Calculated results with some random noise added

When interstitial C next to interstitial F in diamond cubic Si [Fd-3m] is calculated with approximate HSE06, the defect-pair binding energy for C_i(-1) + F_i(+1) → C_i–F_i(0) is 2.3 eV.

When substitutional nitrogen on the carbon sublattice paired with a vacant carbon site in 4H-SiC [P63mc] is calculated with approximate HSE06, the binding energy at E_F = the conduction band's bottom is 1.93 eV.

When C occupying one O site immediately neighbouring Zr on the Hf sublattice in HfO2 [Pca21] is calculated with approximate HSE06, the complex binding energy for total charge +3 is -0.15 eV.